# Learned estimates of DFT results for possibly hypothetical materials (not calculations)

Calculations on Fe4NiGa2 (space group R-3m) with ML-HSE06 hybrid DFT yield an estimated band gap of 0.0 eV.
With ML-HSE06 hybrid DFT, we obtain for Fr2Nb2Br7ClO2 (space group P1) an estimated band gap of 2.9 eV.
Calculations on an O_{i} center in Na14Mg2O9 (space group P-3) with ML-r2SCAN with HSE06 band edges (remark: further charges may be stable) yield a transition level above valence band (0/-1) of 2.6 eV.
With ML-r2SCAN+rVV10 with HSE06 band edges, we obtain for I4/mmm Na3PaF8(001) on P212121 BaSiO3(001) a valence offset (film less substrate) of -2.3 eV.
With ML-r2SCAN with HSE06 band edges, we obtain for a Gd_{Hf} center in Hf3TiO8 (space group P-1) (in the growth limit that most favours this defect) (remark: further charges may be stable) a formation energy with Fermi level in mid gap of 0.5 eV.
Calculations on CuPa2Se6 (space group C2/m) with ML-r2SCAN+rVV10 yield a shear modulus of 15 GPa.
Calculations on the (010) face of Ge4InSb3 (space group Cmmm) with ML-r2SCAN+rVV10 yield a work function of 4.5 eV.
Calculations on the (001) face of CsLa2LiSe4 (space group Cmcm) (from the bulk band edges) with ML-r2SCAN+rVV10 yield an ionization energy of 5.0 eV.
Calculations on a dilute Ca solute in Cu (space group Fm-3m) with ML-r2SCAN meta-GGA yield a heat of solution from its element of 1.5 eV.
With ML-r2SCAN+rVV10 with HSE06 band edges, we obtain for orthorhombic Sn2S3(101) with a rhombohedral KLaO2(10-14) overlayer a valence offset (film less substrate) of -1.1 eV.
With ML-r2SCAN meta-GGA, we obtain for CuTcO4I (space group P-1) a mean electron effective mass of 5 m_e.
With ML-r2SCAN+rVV10 with HSE06 band edges, we obtain for Cu(001) on La-ended La2SiO5(010) an electron barrier of 2.3 eV.
Calculations on O migration by the vacancy mechanism in SmOI (space group P4/nmm) (charge: -2, path: the easiest) with ML-HSE06 on a learned potential's paths yield a migration barrier of 0.8 eV.
With ML-r2SCAN+rVV10, we obtain for a-Ag19Se60Te21 (remark: a learned potential made the glass) a formation energy of 0.0 eV/atom.
With ML-r2SCAN with HSE06 band edges, we obtain for a Ni_{Mg} center in Mg2ZnSeO2 (space group Cmc2_1) (remark: further charges may be stable) a transition level above valence band (+1/0) of 0.9 eV.
With ML-r2SCAN+rVV10, we obtain for P4/mmm K2PtCl4(100) on P-3m1 Ge2As2Te5(0001) (remark: this method failed a lab check) a work of separation of 0.2 J/m².
Calculations on amorphous Zr66Bi22Hf12 oxide with ML-r2SCAN+rVV10 (remark: a learned potential made the glass) yield a Young's modulus of 113 GPa.
With ML-HSE06 hybrid DFT, we obtain for MgZnInTaO6 (space group R3) an estimated band gap of 5.0 eV.
With ML-r2SCAN meta-GGA, we obtain for YMg4Ta13Ti6 (space group Pmmm) a formation energy of 0.1 eV/atom.
With ML-r2SCAN meta-GGA, we obtain for the (10-12) face of Mg2PtSn (space group P6_3/mmc) a surface energy of 0.9 J/m2.
Calculations on Re(0001) on LiNbO3(11−20) (lithium niobate structure) with ML-r2SCAN+rVV10 with HSE06 band edges yield an electron barrier of 1.1 eV.
With ML-r2SCAN+rVV10, we obtain for the (11-20) face of Mg2CdTe3 (space group P3m1) an ionization energy of 5.9 eV.
With ML-DD-RSH-CAM with spin-orbit coupling, we obtain for Cd2BeTe3 (space group Imm2) an estimated band gap of 2.2 eV.
Calculations on Mg2Ir3Ca2 (space group R3m) with ML-r2SCAN meta-GGA yield a formation energy of -0.4 eV/atom.
Calculations on Sc4Ga2Te (space group C2/m) with ML-r2SCAN meta-GGA yield a plasma frequency of 2.2 eV.
With ML-r2SCAN meta-GGA, we obtain for the (2-1-13) surface of Mg8Pd6Sn (space group R-3) a work function of 4.0 eV.
With ML-r2SCAN meta-GGA, we obtain for TaPt3 (space group P6_3/mcm) a bulk modulus of 284 GPa.
Calculations on Sr3AgGe3 (space group P4/mmm) with ML-r2SCAN meta-GGA yield a plasma frequency of 2.6 eV.
With ML-r2SCAN meta-GGA, we obtain for a largely disordered AlAu/a-Al2O3 stack (remark: a learned potential made the glass; this method failed a lab check) an effective work function of 4.0 eV.
Calculations on Pm-3m SmRh(110) on C2/c CaGa4O7(100) with ML-r2SCAN+rVV10 (remark: this method failed a lab check) yield a work of separation of 2.7 J/m².
Calculations on Ba2CaB6O12 (space group R-3) with ML-DD-r2SCANH with spin-orbit coupling yield an estimated band gap of 9.1 eV.
Calculations on a-Zr0.68Hf0.24Al0.08O1.96 with ML-r2SCAN+rVV10 (remark: a learned potential made the glass) yield a density of 6.4 g/cm³.